Crystal	Space group	Case	Method	Remark	Result
cobalt titanium trioxide (CoTiO<sub>3</sub>)	R3c	at T = 300 K	ML-r2SCAN+U	-	lattice part of the thermal conductivity along c 10.9 W/m-K
AuCsSeTe<sub>2</sub>	C2/c	Cs<sub>Se</sub>	ML-r2SCAN+rVV10 with HSE06 band edges	further charges may be stable	E<sub>CBM</sub> - E(0/−1) 0.58 eV